Estimates for ideal, clean interfaces

Q: What does ML-r2SCAN+rVV10 give for Zn(0001) on HfC(110) (remark: this method has passed no lab check, and failed one on pairs that react)?
A: The W_sep is 3.1 J/m2.

Task: estimate the ML-r2SCAN+rVV10 result for Sr(111) on 4H-structured SiC(10−10) (remark: this method failed its lab check).
Answer: W_sep 2.2 J/m2

Task: estimate the ML-r2SCAN+rVV10 result for Pm-3m YB6(111)/Pm-3m ScPd3(111).
Answer: W_sep 3.8 J/m2

Q: What does ML-r2SCAN+rVV10 give for Cu(111) on VC(001) (remark: this method has passed no lab check, and failed one on pairs that react)?
A: The W_sep is 2.5 J/m2.